## CCsP8S2 (P-3, no. 147)
ML-r2SCAN+U results
bulk modulus B: 20.2 GPa

## GeIn2Li4MgO6Te2 (P2, no. 3)
ML-r2SCAN+rVV10 results
bulk modulus B: 63 GPa

## Al2LaRh2 (I4/mmm, no. 139)
ML-r2SCAN results
bulk modulus B: 111 GPa

## Bi4ScSi (Cmcm, no. 63)
ML-r2SCAN+rVV10 results
bulk modulus B: 45.3 GPa